Throughout this document, values are a machine-learned model's estimates of what the named functional would produce, not calculations or measurements. Some random noise has been added.

For a single Ti interstitial held at a vacancy with four P on neighbouring lattice sites in Si-I, ML-HSE gives the interstitial trapping energy (energy before capture minus energy after, neutral charge states throughout) as about 2.0 eV.
Modelling an extra Na atom between lattice sites bound to a vacant site bordered by three Te in substitutional positions in diamond cubic silicon with ML-HSE, one finds that the capture energy (drop in energy on adding one neutral interstitial to the neutral cluster) is about 1.43 eV.
Result for the vacancy-dopant cluster Sb2Ga2V in Ge, ML-HSE level, cluster binding energy (isolated neutral vacancy and dopants minus the neutral cluster): 4.2 eV.
The ML-HSE number for the binding energy (positive if they attract) (between neutral defects) of S on Si's site next to interstitial C in diamond cubic Si (Fd-3m) is 1.7 eV.
